compound; symmetry; system; functional; result
triclinic SrVB2O6; P-1; for T = 300 K; ML-r2SCAN; isochoric heat capacity 2.39 MJ/(m³ K)
trigonal Al2GaNi2; P3m1; -; ML-r2SCAN; hydrostatic bulk modulus 148 GPa
orthorhombic BiRhY; Cmcm; -; ML-r2SCAN; transverse sound speed 1.96 km/s
monoclinic Hf2Zr8C; C2/m; -; ML-r2SCAN; lowest plasma frequency 2.14 eV